Output of a DFT surrogate for real and hypothetical materials (not simulated directly):

We ran ML-r2SCAN with HSE06 band edges on PtIn2 on H-terminated diamond(001) (remark: this method failed a lab check) and found that its electron barrier is 4.9 eV.
We ran ML-r2SCAN with HSE06 band edges on a Pt5Ga3/α-Ga2O3 (0001) Schottky junction (remark: this method failed a lab check) and found that its electron barrier is 1.2 eV.
We ran ML-r2SCAN with HSE06 band edges on Ta2B on GaN(10-10) (remark: this method failed a lab check) and found that its electron barrier is 0.7 eV.
We ran ML-r2SCAN with HSE06 band edges on a ScZn/Si (001) Schottky junction (remark: this method failed a lab check) and found that its electron barrier is 0.1 eV.
We ran ML-r2SCAN with HSE06 band edges on a Ti3Ga/Ge (110) Schottky junction (remark: this method failed a lab check) and found that its electron barrier is 0.5 eV.
We ran ML-r2SCAN with HSE06 band edges on a Zr6FeAl2/3C-SiC (110) Schottky junction (remark: this method failed a lab check) and found that its electron barrier is 0.4 eV.
When a MgGa2/ZnO (000-1) Schottky junction is calculated with ML-r2SCAN with HSE06 band edges (remark: this method failed a lab check), the electron barrier is -0.2 eV.
We ran ML-r2SCAN with HSE06 band edges on a ScRh/Si (110) Schottky junction, with Ir segregated at the interface (remark: this method failed a lab check) and found that its electron barrier is 0.4 eV.